Estimated by a model fitted to DFT

formula; symmetry; system; functional; remark; result
monoclinic HfO2; P21/c; one La atom in place of a host Hf atom and a single Fe interstitial on neighbouring sites; surrogate HSE06; shallow levels aren't counted; thermodynamic 0/-1 level above the valence band 3.86 eV
4H-SiC; -; Ga_Si substitution beside Cd in place of one Si atom; estimated HSE06; shallow levels aren't counted; thermodynamic +1/0 level above the valence band 0.04 eV
HfZrO4; Pc; complex of substitutional arsenic on the hafnium sublattice and iron substituting for hafnium, an ordered alloy; ML-estimated HSE06; shallow levels aren't counted; +3/+2 thermodynamic level (from VBM) 0.33 eV
wurtzite GaN; -; Nb on Ga's site next to interstitial Ga; ML-HSE06; shallow levels aren't counted; transition level above valence band (+3/+2) 1.88 eV
bixbyite In2O3; -; Al_In substitution next to substitutional Mo on the In sublattice; estimated HSE06; shallow levels aren't counted; +3/+2 level relative to the VBM 1.69 eV
beta-Ga2O3; C2/m; Te-on-O substitution with substitutional Be on the Ga site as its nearest neighbour; estimated HSE06; shallow levels aren't counted; transition level for +1/-1 relative to the VBM 2.21 eV
α-quartz SiO2; -; Sc_Si substitutional defect next to Fe occupying one Si site; ML-predicted HSE06; shallow levels aren't counted; -1/-2 ionization level above the VBM 3.68 eV
alpha-Al2O3; -; complex of substitutional Cl on the O sublattice and a Ta_Al substitution; surrogate HSE06; shallow levels aren't counted; thermodynamic charge transition level (-2/-3) from the valence band 7.86 eV
m-ZrO2; -; 1NN complex of a single Mg atom replacing Zr with one Sb atom in place of a host Zr atom; surrogate HSE06; shallow levels aren't counted; transition level above valence band (+1/-1) 1.23 eV
wurtzite AlN; P63mc; 1NN complex of Se on the N sublattice with substitutional Mo on the Al site; surrogate HSE06; shallow levels aren't counted; ε(+1/0) − E_V 3.87 eV
β-Si3N4; P63/m; complex of interstitial Fe and an extra, interstitial H atom; surrogate HSE06; shallow levels aren't counted; 0/-1 level relative to the VBM 4.21 eV
silicon; -; C interstitial beside an Ag_Si substitution; estimated HSE06; shallow levels aren't counted; thermodynamic charge transition level (+1/0) from the valence band 0.27 eV
zinc-blende InP; F-43m; As_In substitutional defect with the In vacancy as its nearest neighbour; ML-estimated HSE06; shallow levels aren't counted; transition level above valence band (0/-1) 0.55 eV
diamond-cubic Ge; Fd-3m; Zn substituting for Ge directly beside one Fe atom in an interstitial position; estimated HSE06; shallow levels aren't counted; location of ε(0/-1) above the valence band edge 0.21 eV
C; Fd-3m; In on C's site next to P on C's site; ML-estimated HSE06; shallow levels aren't counted; +2/+1 level, VBM-referenced 0.28 eV
zircon-type HfSiO4; -; W_Si substitution beside a S_O substitution; surrogate HSE06; shallow levels aren't counted; transition level above valence band (+6/+4) 0.22 eV